Calculated results with some random noise added

| formula | symmetry | system | theory | remark | result |
|---|---|---|---|---|---|
| GeO2 | P3121 | Be migration by the interstitial mechanism, α-quartz, charge +2 | approximate r2SCAN | - | migration energy (E$_m$) parallel to [0 0 1] 0.54 eV |
| IGZO | #10 | diffusion of interstitial S, ordered crystalline, neutral charge state | approximate r2SCAN | - | migration energy (E$_m$) parallel to [0 1 0] 1.22 eV |
| indium phosphide | #216 | $\mathrm{Va_{In}}$-mediated $\mathrm{Si_{In}}$ diffusion, zinc-blende, 2- charge state | approximate HSE06 | - | migration energy (E$_m$) for three-dimensional transport 3 eV |
| titanium dioxide | #136 | diffusion of interstitial Sb, rutile, 5+ charge state | approximate HSE06 | r2SCAN's barrier changed by -0.58 eV from the smaller supercell to the larger, so it may not be converged in the cell's size | (0 0 1) in-plane migration barrier 1.15 eV |